Estimates for ideal, clean interfaces

Task: estimate the ML-r2SCAN+rVV10 result for the TlCl(100) [Pm3̄m]/LaTaO₄(100) [P2₁/c] interface.
Answer: work of separation 0.46 J/m²

Task: estimate the ML-r2SCAN+rVV10 result for the Ta₅N₆(0001) [P6₃/mcm]/Co₂AlSi₂(0001) [P3̄m1] interface.
Answer: work of separation 2.74 J/m²